Rough figures, taken from calculations and perturbed at random.

The approximate r2SCAN meta-GGA number for the ΔE relative to the closest pair (lowest found, q = 0, d = 4.36 Å) of N on O's site next to Ta on Hf's site in monoclinic HfO2 (P21/c) is 0.5 eV.
Q: What is the approximate r2SCAN meta-GGA upper bound for the barrier height of long-range 3-D migration for Ag migration by the interstitial mechanism in HfSiO4 (I41/amd, zircon-type, charge +1)? A: about 2.85 eV.
Property: pair binding energy for (W_{Hf}–Y_{Hf}) (q = -2) from W_{Hf} (q = -1) + Y_{Hf} (q = -1) (positive = bound); system: the Y–W complex (Y_{Hf}–W_{Hf}) in HfZrO4 (hafnium zirconate) (Pc, modeled as an ordered alloy); approximate r2SCAN meta-GGA value: about 0.02 eV.
For Ga-vacancy-assisted migration of Ga-site B in Ga2O3 (gallium sesquioxide) (C2/m, β-phase, -3 charge state), the maximum E_saddle among steps that move the dopant at the approximate r2SCAN meta-GGA level of theory is about 1.66 eV.
Entry for molybdenum ditelluride/MoSeTe bilayer: approximate r²SCAN+rVV10 with HSE06 band edges barrier height for electrons going from MoSeTe to MoTe2 = 0.05 eV.
If you need the barrier height for holes going from InS to Na2PtO2 for an indium monosulfide (101)/Na2PtO2(011) junction, approximate r²SCAN+rVV10 with HSE06 band edges gives -0.8 eV.
Our approximate r2SCAN meta-GGA estimate of the segregation energy per defect for a Σ11(113) grain boundary in Ir with H in hole 1 and H in hole 2 and Si for its roomy atom and Si for its tight atom, in a 2-fold cell is -0.6 eV.
Estimated pair binding energy for neutral pair from neutral constituents (positive = bound) for the H–Zn complex (H_{i}–Zn_{Ga}) in GaN (gallium mononitride) (approximate HSE06 hybrid DFT): about 4.0 eV.
The approximate r²SCAN (VASP, relaxed) value of the E_seg (bulk → site) for C replacing Ge on the amorphous side of the Ti0.50(Si,Ge)0.50/Si0.5Ge0.5 contact (site 24 of wide sample 6, 7-fold Ti coordination) is -0.64 eV.
System: a SrCaSi(001)/YCuS2(101) junction; functional: approximate r²SCAN+rVV10 with HSE06 band edges; barrier height for electrons going from YCuS2 to SrCaSi: 0.05 eV.
With exchange and correlation described by approximate r2SCAN meta-GGA, the (0 0 1) in-plane migration barrier (upper bound) for interstitial Mn diffusion in InGaZnO4 (indium gallium zinc oxide) (P2/m, ordered crystalline, +2 charge state, unpaired electrons: 5) (remark: In r2SCAN a form with the displaced host atom further from the guest, or the host further rearranged, lies up to 0.4 eV below the lowest compact form) is about 0.8 eV.
Checked the approximate HSE06 hybrid DFT pair binding energy for EF = Ev + Eg/2 (positive = bound) for the vacancy–Li complex (V_{O}–Li_{Mg}) in MgO (magnesium monoxide) and got 0.9 eV.
We consider Al on Zr's site next to Ti on Hf's site in HfZrO4 (Pc, an ordered alloy) (remark: the host may rearrange around Al_Zr–Ti_Hf(+1); the host may rearrange around Al_Zr–Ti_Hf(+2)), for which the approximate HSE06 hybrid DFT ε(+/2+) − Ev is about 0.34 eV.
When tin diselenide/magnesium thioaluminate bilayer is treated with approximate r²SCAN+rVV10 with HSE06 band edges, the barrier height for electrons going from MgAl2S4 to SnSe2 is -2.23 eV.
For the E_seg (bulk → site) for the Sb-for-Si substitution in layer 3 of a-Ti0.50(Si,Ge)0.50/Si0.5Ge0.5 interface sample 7 (site 1, NN: 3 Ge + 1 Si), the approximate r²SCAN (VASP, relaxed) value is -0.75 eV.
With the approximate r2SCAN meta-GGA functional, the migration energy barrier along the [0 0 1] direction for N-vacancy-assisted migration of N-site C in Si2N2O (disilicon dinitride oxide) (Cmc21, orthorhombic, neutral) works out to 4.93 eV.
